Note: every value here is a machine-learned estimate of the named method's result; none was calculated or measured. Some random noise has been added.

Q: What is the ML-estimated r2SCAN work of separation for the Sb(0001)/MgTiO3(10-14) (ilmenite structure) interface with Mg at an areal density of 3.3 nm^-2 (remark: not checked against measurements)? A: 0.58 J/m².
Question: For CeO2 with substitutional Si on the Ce site sitting right next to H on the O sublattice, what is the neutral-pair binding energy in ML-estimated HSE06? Answer: 1.9 eV.
What does ML-estimated HSE06 give for the defect binding energy (pair and separate parts all uncharged, positive means bound) of an extra Ta atom between lattice sites and one vanadium atom in an interstitial position side by side in La2O3? 1.46 eV.
If you need the interface segregation energy for the Re/Ge(110) heterointerface hosting the Ta interstitial (remark: an idealized interface), ML-estimated r2SCAN gives -3.3 eV.
Method: ML-estimated HSE06; property: neutral-pair binding energy (positive when the pair is more stable than its separate neutral parts); structure: the S-on-Ge substitution adjacent to one Co atom in place of a host Si atom in SiGe; value: 2.2 eV.
With ML-estimated HSE06, the defect binding energy (pair and separate parts all uncharged, positive means bound) for a complex of La at a site normally held by Ge and P on the O sublattice at nearest-neighbour separation in rutile GeO2 is 2.4 eV.
For the Re(0001)/Pb-ended PbTiO3(100) (tetragonal perovskite structure) interface with an amount of F equivalent to 1/2 ML (remark: not checked against measurements), the ML-estimated r2SCAN interfacial work of separation (both surfaces relaxed, impurity retained by the one that binds it more strongly) is 0.8 J/m2.
The ML-estimated r2SCAN result for the segregation energy (energy change on moving the dopant from inside the semiconductor to its most stable interface site) of a substitutional B atom at the interface of amorphous Si0.6Ca0.4O1.16N0.29 on SiGe(001) (remark: an idealized interface; a learned potential made the glass) is about -0.4 eV.
For the amorphous Sc0.8Y0.2O1.5/Si(001) heterointerface hosting As substituting for Si (remark: an idealized interface; a learned potential made the glass), the segregation energy per atom (most stable interface position minus a position inside the semiconductor) expected from ML-estimated r2SCAN is -0.5 eV.
Method: ML-estimated HSE06; property: pair stabilization energy (energy saved by combining two neutral defects into a neutral complex); structure: polar orthorhombic HfO2 with a single Nb atom replacing Hf sitting right next to Zr on the Hf sublattice; value: 1.0 eV.
ML-estimated r2SCAN predicts the segregation energy (dopant energy at the best interface site minus that inside the semiconductor) for one Li atom in an interstitial position where Lu3Si5 meets Ge(001) (remark: an idealized interface) to be about -0.5 eV.
Modelling interstitial F paired with a single Te atom replacing O at nearest-neighbour distance in In2O3 with ML-estimated HSE06, one finds that the association energy (energy released on pairing, with all species neutral) is 1.7 eV.
The table lists the ML-estimated r2SCAN film-substrate work of separation (including relaxation, with the impurity remaining on the surface where it is more stable) for the Sn(100)/Al2O3(100) (β-gallia structure) stack with 8.2 Cl atoms per square nanometre between the layers (remark: not checked against measurements) as 0.2 J/m².
